Machine-learning estimates, not calculations

{"compound": "hexagonal Zr(10-11)/body-centered cubic Nb(100)", "method": "ML-estimated r2SCAN+rVV10", "work of separation [J/m2]": 3.9}
{"compound": "Ir(111) deposited on LaInO3(010)", "method": "ML-estimated r2SCAN+rVV10", "remark": "this method failed a lab check: a work of adhesion's change between two substrates", "work of separation [J/m2]": 2}
{"compound": "rhombohedral RbPrSe2(0001)/trigonal Tm2O2S(0001)", "method": "ML-estimated r2SCAN+rVV10", "work of separation [J/m2]": 0.3}
{"compound": "tetragonal Bi2O2Se(112)/orthorhombic TlF(100)", "method": "ML-estimated r2SCAN+rVV10", "work of separation [J/m2]": 0.3}